Rough figures, taken from calculations and perturbed at random

An oxygen–tungsten defect pair (O_{i}–W_{Hf}) in monoclinic HfO2 (P2_1/c) was studied in approximate hybrid DFT (HSE06) (remark: the host may rearrange around W_Hf–O_i(-3); the host may rearrange around W_Hf–O_i(-4)), where its transition level above valence band (-3/-4) equals 5.46 eV.
A hafnium–germanium defect pair (Hf_{Al}–Ge_{Al}) in wurtzite AlN (P6_3mc) was studied in approximate hybrid DFT (HSE06), where its transition level above valence band (-1/-2) equals 5.17 eV.
A hydrogen–gallium defect pair (H_{i}–Ga_{Al}) in theta-Al2O3 was studied in approximate hybrid DFT (HSE06), where its transition level above valence band (+1/-1) equals 5.04 eV.
Within approximate hybrid DFT (HSE06), Ca on Ga's site next to interstitial F in wurtzite GaN (P63mc) (remark: Ca_Ga–F_i(0) can rearrange into a lower defect; Ca_Ga–F_i can rearrange into a lower defect) is found to have a transition level above valence band (0/-1) of 0.47 eV.
Within approximate hybrid DFT (HSE06), the phosphorus–vacancy pair (E center) (V_{Si}–P_{Si}) in Si-I is found to have a transition level above valence band (+1/0) of 0.33 eV.
A scandium–scandium defect pair (Sc_{Mg}–Sc_{Mg}) in rock-salt MgO was studied in approximate hybrid DFT (HSE06), where its transition level above valence band (+2/+1) equals 5.45 eV.
Al on Zn's site next to a vacancy of O in InGaZnO4 (P2/m) (an ordered alloy) was studied in approximate hybrid DFT (HSE06), where its transition level above valence band (+3/+1) equals 1.79 eV.
A vacancy–fluorine defect pair (V_{Si}–F_{O}) in ZrSiO4 (I4_1/amd) was studied in approximate hybrid DFT (HSE06) (remark: F_O–v_Si(+1) can rearrange into a lower defect; the host may rearrange around F_O–v_Si(+1); F_O–v_Si can rearrange into a lower defect), where its transition level above valence band (+1/0) equals 2.1 eV.
Within approximate hybrid DFT (HSE06), a tin-vacancy complex (V_{C}–Sn_{C}) in C (Fd-3m) is found to have a transition level above valence band (-1/-2) of 3.13 eV.